# ML estimates for possibly hypothetical materials

Formula, Symmetry, Case, Functional, Remark, Result
LaTaO4 (lanthanum tantalum oxide), "P2_1/c, no. 14", tungsten incorporated on the tantalum sublattice, ML-DD-RSH-CAM, further charges may be stable, transition level above valence band (0/-1) 4.70 eV
LaGeTaO6, "P4_2/mnm, no. 136", -, ML-G0W0 with spin-orbit coupling, -, predicted band gap 4.66 eV